{"compound": "a-ZrO2 covered by V3Hf, interfacial oxygen 7 nm⁻²", "method": "ML-r²SCAN", "remark": "a learned potential made the glass; this method failed a lab check", "effective work function (EWF) [eV]": 3.7}
{"compound": "In3Ti on amorphous ZrO2", "method": "ML-r²SCAN", "remark": "a learned potential made the glass; this method failed a lab check", "effective work function (EWF) [eV]": 3.9}
{"compound": "a-ZrO2 covered by MgCu", "method": "ML-r²SCAN", "remark": "a learned potential made the glass; this method failed a lab check", "effective work function (EWF) [eV]": 3.6}
{"compound": "a-Al2O3 covered by crystalline Hf3AlN4", "method": "ML-r²SCAN", "remark": "a learned potential made the glass; this method failed a lab check", "effective work function (EWF) [eV]": 4.5}
{"compound": "a-HfO2 covered by largely disordered NiPb, interfacial oxygen 2 nm⁻²", "method": "ML-r²SCAN", "remark": "a learned potential made the glass; this method failed a lab check", "effective work function (EWF) [eV]": 4.5}
{"compound": "a-ZrO2 covered by Sn3Tc", "method": "ML-r²SCAN", "remark": "a learned potential made the glass; this method failed a lab check", "effective work function (EWF) [eV]": 4.2}
{"compound": "a-ZrO2 covered by CoSr, interfacial oxygen 7 nm⁻²", "method": "ML-r²SCAN", "remark": "a learned potential made the glass; this method failed a lab check", "effective work function (EWF) [eV]": 3.6}
{"compound": "a-HfO2 covered by MgTl", "method": "ML-r²SCAN", "remark": "a learned potential made the glass; this method failed a lab check", "effective work function (EWF) [eV]": 3.3}
{"compound": "V3Nb on amorphous ZrO2", "method": "ML-r²SCAN", "remark": "a learned potential made the glass; this method failed a lab check", "effective work function (EWF) [eV]": 3.9}
{"compound": "a-HfO2 covered by PdW", "method": "ML-r²SCAN", "remark": "a learned potential made the glass; this method failed a lab check", "effective work function (EWF) [eV]": 4.3}
{"compound": "a-Al2O3 covered by SiSc, interfacial oxygen 7 nm⁻²", "method": "ML-r²SCAN", "remark": "a learned potential made the glass; this method failed a lab check", "effective work function (EWF) [eV]": 3.6}
{"compound": "a-HfSiO4 covered by ScMo", "method": "ML-r²SCAN", "remark": "a learned potential made the glass; this method failed a lab check", "effective work function (EWF) [eV]": 3.7}